At the ML-r2SCAN+rVV10 level, Cs2TlBi2 (Amm2) shows a product of resistivity and electron mean free path along the least favourable axis of 520 ×10⁻¹⁶ Ω m².

According to ML-r2SCAN+rVV10, Cs2SnBi2S6 (C2) has an energy separation between the two lowest conduction bands of 0.76 eV.